Estimates for ideal, clean interfaces

C2/m Pt3Si(11-1) on Fm-3m PaN(100) by surrogate r²SCAN+rVV10 -> work of separation 3.48 J m⁻²
HoMg (100) (Pm$\bar{3}$m) grown on tin monoxide (001) (P4/nmm) by surrogate r²SCAN+rVV10 (remark: this method failed a lab check: work of separation) -> work of separation 1.56 J m⁻²
yttrium disilicide (101) (I4$_1$/amd) grown on lead sesquioxide (100) (P2$_1$/c) by surrogate r²SCAN+rVV10 (remark: this method failed a lab check: work of separation) -> work of separation 2.73 J m⁻²
scandium monoselenide (100) (Fm$\bar{3}$m) grown on LaZn$_5$ (10$\bar{1}$0) (P6/mmm) by surrogate r²SCAN+rVV10 -> work of separation 1.2 J m⁻²
Pm-3m ScPt(110) on Cmc21 Sr2Nb2O7(010) by surrogate r²SCAN+rVV10 (remark: this method failed a lab check: work of separation) -> work of separation 1.52 J m⁻²
TaRu (101) (P4/mmm) grown on tungsten (110) (Im$\bar{3}$m) by surrogate r²SCAN+rVV10 -> work of separation 6.17 J m⁻²
scandium oxysulfide (0001) (P6$_3$/mmc) grown on Ba$_2$BiSbO$_6$ (0001) (R$\bar{3}$) by surrogate r²SCAN+rVV10 -> work of separation 0.61 J m⁻²
Ti$_6$Ge$_5$ (010) (Ibam) grown on calcium tungstate (001) (I4$_1$/a) by surrogate r²SCAN+rVV10 (remark: this method failed a lab check: work of separation) -> work of separation 1.17 J m⁻²
dihafnium silicide (001) (I4/mcm) grown on rubidium pentasulfide (001) (P2$_1$2$_1$2$_1$) by surrogate r²SCAN+rVV10 (remark: this method failed a lab check: work of separation) -> work of separation 4.11 J m⁻²
PtCoO$_2$ (0001) (R$\bar{3}$m) grown on rhodium trifluoride (10$\bar{1}$4) (R$\bar{3}$c) by surrogate r²SCAN+rVV10 (remark: this method failed a lab check: work of separation) -> work of separation 3.53 J m⁻²
tantalum dioxide (100) (P4$_2$/mnm) grown on TmIn$_3$ (110) (Pm$\bar{3}$m) by surrogate r²SCAN+rVV10 -> work of separation 1.25 J m⁻²
bismuth (0001)/Mg-terminated aluminium diboride-structured magnesium diboride (0001) interface by surrogate r²SCAN+rVV10 (remark: this method has passed no lab check, and failed one on pairs that react) -> work of separation 0.98 J m⁻²
dihafnium silicide (101) (I4/mcm) grown on niobium monoboride (010) (Cmcm) by surrogate r²SCAN+rVV10 -> work of separation 4.4 J m⁻²
niobium diarsenide (10$\bar{1}$) (C2/m) grown on TiGa$_3$ (101) (I4/mmm) by surrogate r²SCAN+rVV10 -> work of separation 2.09 J m⁻²
KDyS$_2$ (10$\bar{1}$4) (R$\bar{3}$m) grown on RbLaSe$_2$ (0001) (R$\bar{3}$m) by surrogate r²SCAN+rVV10 -> work of separation 0.3 J m⁻²
antimony (01$\bar{1}$5) (R$\bar{3}$m) grown on tungsten carbide (11$\bar{2}$0) (P$\bar{6}$m2) by surrogate r²SCAN+rVV10 -> work of separation 2.16 J m⁻²